Estimated by a model fitted to DFT

gallium nitride, Li dopant on a Ga site neighboring an Y dopant on a Ga site by ML-HSE06 → association energy (positive if bound) for E_F at midgap 0.16 eV
monoclinic hafnium oxide, Nb dopant on a Hf site neighboring a Te dopant on an O site by ML-HSE06 → association energy (positive if bound) for neutral defects 0.61 eV